Calculated results with some random noise added

approximate HSE06 run on cubic diamond (C), nearest-neighbour configuration of the Ge-on-C substitution and Sn substituting for C (remark: Ge_C–Sn_C(+1) may not be converged) finished: defect-pair binding energy for Ge_C(0) + Sn_C(0) + h⁺ → Ge_C–Sn_C(+1) = -1.78 eV
approximate HSE06 run on beta-Ga2O3 (C2/m), substitutional Ti on the Ga site adjacent to substitutional Zn on the Ga site finished: transition level above valence band (+1/0) = 0.42 eV
approximate HSE06 run on wurtzite GaN, C on N's site next to interstitial Li finished: binding energy of the neutral pair = 3.31 eV
approximate r2SCAN run on CdTe (F-43m), Cl on Te moving with a neighbouring V_Te with charge +3, zinc-blende (remark: The guest and the vacancy have formal charges of one sign, so they may repel, and be kept together only by the definition; The lowest form's or the saddle's largest moves, in the smaller cell and then in HSE06, add up to over 0.8 Å, so HSE06's value is less sure) finished: energy barrier for diffusion (excluding formation) (in all three dimensions) = 0.72 eV
approximate HSE06 run on α-quartz SiO2, N on O's site next to Zr on Si's site finished: binding energy (positive if they attract) (between neutral defects) = -0.35 eV
approximate HSE06 run on rutile GeO2, vacancy on the Ge sublattice with a single Si atom replacing Ge as its nearest neighbour (remark: Si_Ge–v_Ge can rearrange into a lower defect) finished: transition level above valence band (-2/-3) = 1.81 eV
approximate HSE06 run on bulk 2H-MoS2, W on the Mo sublattice in the first coordination shell of interstitial H finished: 0/-1 charge-state transition energy above the VBM = 1.64 eV
approximate HSE06 run on monoclinic HfO2 (P21/c), N at an interstitial site and one N atom in an interstitial position side by side (remark: N_i can rearrange into a lower defect) finished: association energy for N_i(+2) + N_i(+2) → N_i–N_i(+4) = -0.14 eV